Calculated results with some random noise added

Calculations on migration of interstitial titanium in HfO2 (Pca21) (polar orthorhombic, charge +4) with approximate r2SCAN yield a migration energy (along [0 0 1]) of 2.78 eV.

Calculations on K interstitial with charge +1 in bulk 2H-WS2 with approximate HSE06 (remark: r2SCAN's barrier changed by -0.36 eV from the smaller supercell to the larger, so it may not be converged in the cell's size) yield a diffusion barrier (within the (0 0 1) plane) of 1.32 eV.

Calculations on Ga migration by the interstitial mechanism in Al2O3 (C2/m) (θ-phase, charge +1) with approximate HSE06 yield a migration barrier (along [0 1 0]) of 0.57 eV.

With approximate r2SCAN, we obtain for N on O moving with a neighbouring V_O, q = +1 in In2O3 (bixbyite) a migration barrier (in all three dimensions) of 2.22 eV.

Calculations on He(i) in charge state 0 in rhombohedral LaAlO3 with approximate r2SCAN yield a migration barrier (in all three dimensions) of 0.86 eV.

With approximate r2SCAN, we obtain for vacancy-mediated N_O (V_O partner) in the -1 charge state in Y3Al5O12 (garnet) (remark: At the highest saddle the closed shell isn't the lowest electronic state) a migration energy (along [1 -1 -1]) of 3.4 eV.

Calculations on the Au interstitial, q = +1 in ZnSe (F-43m) (zinc-blende) with approximate r2SCAN yield a hopping barrier for long-range diffusion (in all three dimensions) of 0.62 eV.

Calculations on migration of interstitial arsenic in Si2N2O (Cmc21) (orthorhombic, charge -1) with approximate r2SCAN yield a migration energy (along [0 0 1]) of 0.56 eV.

With approximate HSE06, we obtain for the Si interstitial with charge 0 in AlAs (zinc-blende) (remark: At the highest saddle the closed shell isn't the lowest electronic state; If the spin changes on the way, to 2 unpaired electrons, the barrier in r2SCAN could be as low as 0.52 eV) an activation energy for migration (in all three dimensions) of 0.73 eV.

Calculations on B(i), q = -1 in YF3 (Pnma) (orthorhombic, unpaired electrons: 2) with approximate r2SCAN (remark: In HSE06 the form with 0 unpaired electrons is 0.13 eV lower, and its own barrier is 1.29 eV) yield a kinetic barrier to long-range diffusion (within the (1 0 0) plane) of 1.25 eV.

With approximate r2SCAN, we obtain for the Ni_Pt–V_Pt complex in fcc Pt an activation energy for migration (in all three dimensions) of 1.23 eV.

With approximate r2SCAN, we obtain for C in interstitial configuration with charge -2 in HfZrO4 (ordered ferroelectric) an activation energy for migration (along [1 0 0]) of 1.43 eV.

With approximate r2SCAN, we obtain for the -1 state of Br atom at an interstitial site in zinc-blende ZnS an energy barrier for diffusion (excluding formation) (in all three dimensions) of 0.76 eV.

With approximate HSE06 hybrid DFT, we obtain for vanadium migration by the interstitial mechanism in InGaZnO4 (P2/m) (ordered crystalline, charge +2, unpaired electrons: 3) (remark: In r2SCAN a form with the displaced host atom further from the guest, or the host further rearranged, lies up to 0.3 eV below the lowest compact form; At the lowest form or the saddle a carrier is only weakly bound, and spreads over much of the supercell) a migration energy (E_m) parallel to [0 1 0] of 1.12 eV.

With approximate HSE06, we obtain for Co_int in the +3 charge state in ZrO2 (monoclinic, unpaired electrons: 2) (remark: If the spin changes on the way, to 4 unpaired electrons, the barrier in r2SCAN could be as low as 2.93 eV) a migration barrier (within the (1 0 0) plane) of 2.71 eV.

With approximate r2SCAN, we obtain for interstitial hafnium diffusion in LiTaO3 (R3c) (rhombohedral, charge +4) a rate-limiting migration barrier (within the (0 0 1) plane) of 4.8 eV.